Estimates for ideal, clean interfaces

## P-3m1 CaO2H2(0001) on P63/mmc WS2(0001)
ML-predicted r2SCAN+rVV10 results
work of separation: 0.3 J/m²